Surrogate-model predictions (not simulated directly).

ML-DFT (r2SCAN) predicts that a (221)-oriented surface of ZnIr₂Rh₁₃ (Pm3̄m) has an E_ads(H) from r2SCAN of -0.71 eV.
ML-RPBE predicts that the (100) surface of Pt2Bi5 (C2/c) has an energy of nitrogen adsorption with the revised Perdew–Burke–Ernzerhof (RPBE) functional of 1.81 eV.